Values estimated by a neural network for possibly hypothetical materials:

With ML-r²SCAN, we obtain for SnIn$_{2}$Ba$_{2}$ (space group C2/m, No. 12) an intraband plasma frequency of 2.0 eV.